Machine-learning estimates, not calculations

{"compound": "Ia-3 Y2O3(110) on Pnma LaGaO3(001)", "method": "surrogate r2SCAN+rVV10", "work of separation [J/m²]": 1.7}
{"compound": "tetragonal MoB(001) on an orthorhombic Cu3Sn(021) substrate", "method": "surrogate r2SCAN+rVV10", "work of separation [J/m²]": 2.76}